Mg4Pt2Al3 (C2/m) by ML-r²SCAN -> ε2 at 3 eV excluding the intraband (Drude) term 11.7
Cu₂NaSbS₄ (I-42m) by ML-r²SCAN -> ⟨ωph⟩ 181 cm⁻¹
Mn4CoRaN2 (P-6m2) by ML-r²SCAN -> worst-axis resistivity scaling figure of merit ρ0 × λ 132 ×10⁻¹⁶ Ω m²
AcBiO₃ (P2₁/m) by ML-r²SCAN -> r2SCAN-calculated gap in the absence of spin-orbit effects 2.79 eV
Al₂CuAs₃ (Cc) by ML-r²SCAN+rVV10 -> minimum lattice thermal conductivity κ_min 0.810 W m⁻¹ K⁻¹
Ni₂Co₂Mn₅S₁₂ (P2/m) by ML-r²SCAN -> specific isochoric heat capacity cv at T = 298 K 0.526 J g⁻¹ K⁻¹
Be₁₀H₂₄Cl₂HgP₂ (C2/c) by ML-r²SCAN+rVV10 shifted to the HSE06 gap -> static refractive index n(0) 1.78
In(TeO3)I (P21/c) by ML-r²SCAN -> C66 18.6 GPa